# Machine-learning estimates for materials that may not exist (not first-principles results)

We ran ML-DFT (r2SCAN) on LaVON(101) [P4/nmm, No. 129] and found that its γ_surf is 1.16 J m-2.
When Ti2Mn4Cr3Si3 [Fm-3m] is calculated with ML-DFT (PBEsol), the incompressibility is 241 GPa.
We ran ML-DFT (r2SCAN) on the Ni_Ru + Ru_Ni antisite pair in SrRu₂Ni₂ [I4/mmm, No. 139] (charge: 0) and found that its formation energy of a close antisite pair is 0.05 eV.
We ran ML-hybrid DFT (HSE06) on LiAlO₂(21-30) [P6₃/mmc, No. 194] (from the bulk band edges) and found that its ionization potential is 7.39 eV.